compound, space group, theory, predicted VBM–CBM gap [eV]
RuWRe, P4mm, ML-r2SCAN, 0.00